1. PaOF3 [Pban]: ML-r2SCAN+rVV10 estimated derivative of the band gap with respect to ln V -0.49 eV
2. Cs3W2O6F3 [P6_3/mmc]: ML-r2SCAN meta-GGA estimated derivative of the band gap with respect to ln V -0.08 eV
3. K3InV2O8 [P-3m1]: ML-r2SCAN meta-GGA estimated derivative of the band gap with respect to ln V -0.84 eV
4. C20H24Cd2Cl4N2O4 [P-1]: ML-r2SCAN+rVV10 estimated derivative of the band gap with respect to ln V 0.95 eV
5. CaZnCd2Te2O2 [Ia-3]: ML-r2SCAN+rVV10 estimated derivative of the band gap with respect to ln V -2.66 eV
6. YCu3S3 [R-3]: ML-r2SCAN meta-GGA estimated derivative of the band gap with respect to ln V 0.54 eV
7. GdTm3S6 [P4/nmm]: ML-r2SCAN meta-GGA (remark: 4f levels left out) estimated derivative of the band gap with respect to ln V 3.20 eV
8. Ca2Mn4MoF22 [C2/c]: ML-r2SCAN+U+rVV10 estimated derivative of the band gap with respect to ln V 1.39 eV
9. BeSb2 [R3c]: ML-r2SCAN+rVV10 estimated derivative of the band gap with respect to ln V 0.95 eV
10. YSc3S6 [P21/m]: ML-r2SCAN+rVV10 estimated derivative of the band gap with respect to ln V 2.84 eV
11. Bi2GeSe4 [Fd-3m]: ML-r2SCAN+rVV10 estimated derivative of the band gap with respect to ln V 2.82 eV
12. ordered Rb0.5Li0.5LaSe2 [Cmcm]: ML-r2SCAN+rVV10 estimated derivative of the band gap with respect to ln V 1.88 eV